Machine-learning estimates (not calculations)

ML-r2SCAN+rVV10 gives the Au(111)/WB(110) interface (remark: this method failed a lab check) a work of separation of 2.5 J/m².

ML-r2SCAN with HSE06 band edges predicts that the point defect Pd_Pu in Ag₂Na₂PuSe₄ (#12) (under the most favorable growth conditions for the defect) (remark: further charges may be stable) has a formation energy with Fermi level in mid gap of 1.2 eV.

ML-DFT-r2SCAN predicts that Tb₂W₃Y (#65) has a shear modulus of 40 GPa.

ML-r2SCAN with hybrid band edges predicts that an a-Sm₀.₈Sc₀.₂O₁.₅ gate dielectric on SiGe₃ (remark: a learned potential made the glass; this method failed a lab check; 4f levels left out) has an electron barrier of 2.2 eV.

ML-DFT-r2SCAN gives Ga₃Rh₂Sm (#191) a resistivity at 300 K of 31 μΩ cm.

ML-DFT-HSE06 gives Al₇GaK₈O₁₆ (#166) a predicted band gap of 5.0 eV.

ML-r2SCAN, quasi-harmonic to first order gives AlIrRuV (#129) a mean linear thermal expansion at 300 K by r2SCAN of 7 10⁻⁶/K.

ML-DFT-r2SCAN gives the Ru₃Ta/a-SiO₂ interface (remark: a learned potential made the glass) a unrelaxed work of separation of 1.2 J/m².

ML-r2SCAN+rVV10 gives InO₂Sn (#166) a bulk modulus of 127 GPa.

ML-r2SCAN on a learned potential's paths gives Sr migration by the vacancy mechanism in Sr2Nb2O7 (Cmc21) (charge: 2, path: the easiest) a migration barrier of 2.4 eV.

ML-r2SCAN+rVV10 with HSE06 band edges gives Pt(100)/1L MoSi₂N₄ (remark: this method failed a lab check) an electron barrier of 1.3 eV.

ML-r2SCAN+rVV10 with HSE06 band edges gives Ca on Sm's site in SmCuS2 (P21/c) (in the growth that favours it most) (remark: further charges may be stable) a formation energy with Fermi level in mid gap of 0.0 eV.

an ML model of the study of adsorption in HSE06+D4 (starting from r2SCAN's structures) predicts that a (1 0 0)-oriented surface of KSb (#14) has an adsorption energy of O by HSE06+D4 of 0.7 eV.

an ML model of a learned potential gives amorphous Mg41Ge31Al25Ti3 oxide a density of 3.3 g/cm³.

ML-HSEsol predicts that Cu₂Ga₂Mn₂Na₂Rb₄S₃Se₅ (#5) has a predicted band gap of 2.5 eV.

ML-DFT-r2SCAN gives AgAs₂Na₅ (#166) a hole mass of 1.0 m_e.

ML-r2SCAN and r2SCAN+rVV10 gives Br₇Na (#2) a static dielectric constant of 10.

ML-r2SCAN, from the Fermi surface gives CoTe₂ (#11) a mean plasma frequency of 2.8 eV.

ML-HSE06+SOC gives the junction between In₀.₅Al₀.₁₂₅Ga₀.₃₇₅As and GaAsSb (Sb fraction 0.5625) on In₀.₂₅Al₀.₇₅As(001) (remark: this method failed a lab check) an electron barrier from the first layer into the second of 0.4 eV.

ML-r2SCAN+rVV10 with HSE06 band edges gives AuAl₂(111)/1L MoSe₂ (remark: this method failed a lab check) an electron barrier of 0.6 eV.

ML-DFT-r2SCAN predicts that Al₇CdSb₈ (#216) has a formation energy of -0.2 eV/atom.

ML-DFT-r2SCAN gives the neutral point defect Va_C in C₂NbSc (#166) (carbon chemical potential at its upper limit) a formation energy of 0.3 eV.

ML-DFT-r2SCAN gives Ag₂MnS₄Sn (#82) a formation energy of -0.5 eV/atom.

ML-r2SCAN+rVV10 with HSE06 band edges gives NiTe₂/1L WSSe (S side down) (remark: this method failed a lab check) an electron barrier of 0.6 eV.

ML-DFT-r2SCAN predicts that NiP on Ge(111) has an interface energy of 1.0 J/m².

ML-r2SCAN+rVV10 with HSE06 band edges predicts that the IrSi(101)/Sb₂S₃(100) contact (remark: this method failed a lab check) has an electron barrier of 0.8 eV.

ML-DFT-r2SCAN gives C₄Ge₂Mn₃P₃Tc₄ (#35) a plasma frequency of 1.7 eV.

ML-HSE06+SOC predicts that the junction between InP and In₀.₁₂₅Al₀.₅₆₂₅Ga₀.₃₁₂₅As₀.₁₂₅Sb₀.₈₇₅ on AlSb(001) (remark: this method failed a lab check) has an electron barrier from the first layer into the second of 0.9 eV.

ML-r2SCAN+rVV10 predicts that CdAg2Sn3Se5S3 (P21) (temperature: 300) has a mean lattice thermal conductivity with one isotope of each element at 300 K by the Boltzmann equation in r2SCAN of 0.7 W/(m K).

an ML model of a dielectric-dependent hybrid+SOC gives the junction between β-Al₀.₂₅In₀.₅Ga₁.₂₅O₃ and β-(Al₀.₆₂₅Ga₀.₃₇₅)₂O₃ on β-Al₁.₂₅In₀.₅Ga₀.₂₅O₃(010) (remark: this method failed a lab check) an electron barrier from the first layer into the second of 1.5 eV.

ML-DFT-HSE06 predicts that FInO₃Se (#11) has a static dielectric constant of 8.

ML-DFT-r2SCAN gives K2Cd2Si2O7 (P-31m) a shear modulus of 50 GPa.